Predictions of a model fitted to DFT for possibly hypothetical materials:

ML-r2SCAN+rVV10 with HSE06 band edges gives R-3m NaYS2(0001) on top of I4/mmm Ba2HfS4(001) a VBM of NaYS2 relative to Ba2HfS4 of -0.07 eV.
ML-DFT (r2SCAN) predicts that ZrSc3Ti2Au12 (space group P4mm) has a predicted bandgap of 0.00 eV.